Rough figures, taken from calculations and perturbed at random.

For reference, the approximate r²SCAN E_mig for 3D diffusion for migration of the C interstitial in BAs (No. 216, zinc-blende, q=0, unpaired electrons: 2) (remark: If the spin changes on the way, to 0 unpaired electrons, the barrier in r2SCAN could be as low as 0.84 eV; If the spin changes on the way, to 0 unpaired electrons, the barrier in HSE06 could be as low as 0.78 eV) is 1.56 eV.
Density functional theory with approximate HSE puts the migration energy along [0 0 1] for migration of the Br interstitial in GeO₂ (No. 136, rutile, q=+1) at 0.9 eV.
In approximate r²SCAN, the migration energy for two-dimensional diffusion in the (0 0 1) plane associated with migration of the Ru interstitial in aluminum nitride (AlN) (No. 186, wurtzite, q=+1, unpaired electrons: 1) (remark: r2SCAN's barrier changed by +0.38 eV from the smaller supercell to the larger, so it may not be converged in the cell's size; The lowest form's or the saddle's largest moves, in the smaller cell and then in HSE06, add up to over 0.8 Å, so HSE06's value is less sure) is 1.69 eV.
Our approximate r²SCAN estimate of the E_mig for 3D diffusion for migration of the Co interstitial in indium oxide (In₂O₃) (No. 206, bixbyite, q=+3) (remark: At the highest saddle the closed shell isn't the lowest electronic state; If the spin changes on the way, to 2 unpaired electrons, the barrier in r2SCAN in the smaller cell could be as low as 1.27 eV; If the spin changes on the way, to 4 unpaired electrons, the barrier in r2SCAN could be as low as 1.04 eV; If the spin changes on the way, to 4 unpaired electrons, the barrier in HSE06 could be as low as 0.83 eV) is about 2.51 eV.
When migration of the Mo interstitial in titanium oxide (TiO₂) (No. 141, anatase, q=+6) is treated with approximate HSE, the E_mig for 3D diffusion is about 2.96 eV.
This section concerns migration of the Al interstitial in gallium arsenide (GaAs) (No. 216, zinc-blende, q=+1), whose E_mig for 3D diffusion in approximate r²SCAN is 1.5 eV.
For a system consisting of vacancy-mediated La diffusion on the Sn sublattice in tin oxide (SnO₂) (No. 136, rutile, q=-5) (remark: The guest and the vacancy have formal charges of one sign, so they may repel, and be kept together only by the definition), the approximate r²SCAN migration energy along [0 0 1] is 3.4 eV.
Modelling migration of the Fe interstitial in indium phosphide (InP) (No. 216, zinc-blende, q=+2, unpaired electrons: 4) with approximate r²SCAN, one finds that the E_mig for 3D diffusion is 1.0 eV.
